Surrogate-model predictions

3C-SiC (space group F-43m), Al on Si's site next to Be on Si's site / estimated HSE06 / binding energy Eb (Al_Si⁻¹ + Be_Si⁰ → (Al_Si-Be_Si)⁻¹, isolated defects minus complex): 0.09 eV